Estimates for ideal, clean interfaces

compound & functional & remark & work of separation [J/m²] \\
\hline
Mo (110)/Ti-terminated Ti₂GaC (0001) & estimated r2SCAN+rVV10 & this method has passed no lab check, and failed one on pairs that react & 5 \\
orthorhombic NiSi (011)/orthorhombic Ni₃B (001) & estimated r2SCAN+rVV10 & - & 4.9 \\
Tl (0001)/CaTiO₃ (001) & estimated r2SCAN+rVV10 & this method failed a lab check: a work of adhesion's change between two substrates & 0.5 \\
cubic TiW (100) [bcc (100)]/α-Ga (001) & estimated r2SCAN+rVV10 & - & 3.5 \\
Tl (0001)/polar orthorhombic hafnia-structured HfO₂ (110) & estimated r2SCAN+rVV10 & this method failed a lab check: a work of adhesion's change between two substrates & 0.8 \\
hexagonal MoN (101̄1)/hexagonal LaZn₅ (101̄0) & estimated r2SCAN+rVV10 & - & 2.8 \\
tetragonal Ca₄As₂O (001)/orthorhombic OsAs₂ (101) & estimated r2SCAN+rVV10 & - & 1.2 \\
cubic TiRu (100)/α-BaCu₂Se₂ (001) & estimated r2SCAN+rVV10 & this method failed a lab check: work of separation & 3 \\